## amorphous 65.8HfO₂–29Ta₂O₅–5.2TiO₂ (mol%)
ML-r2SCAN+rVV10 results
remark: a learned potential made the glass
density: 8.46 g/cm3

## a-Ga₁₃Sb₁₁Te₇₆
ML-r2SCAN+rVV10 results
remark: a learned potential made the glass
density: 5.64 g/cm3